Properties predicted by machine learning (not first-principles results)

ML-r²SCAN+rVV10 with HSE06 band edges run on VIr3(111) (Pm-3m)/CaMg2Bi2(0001) (P-3m1) interface (remark: this method failed a lab check) finished: ΦBn = 0.36 eV